La3As2Te(10-10) surface [P-3m1] | ML-RPBE | DFT-RPBE adsorption energy E_ads of O: -1.69 eV
amorphous Si94Ca6 oxynitride with 28% N | ML-r2SCAN with HSE06's shift (remark: a learned potential made the glass; this method failed a lab check) | estimated Tauc gap energy ET: 5.53 eV
Fd-3m YIr2(111) on P-3m1 Ta2C(0001) | ML-r2SCAN+rVV10 (remark: this method failed a lab check) | W_sep: 4.76 J/m²
C14H20N2O2S [P21], (10-2) surface | ML-r2SCAN | VBM depth below vacuum: 5.20 eV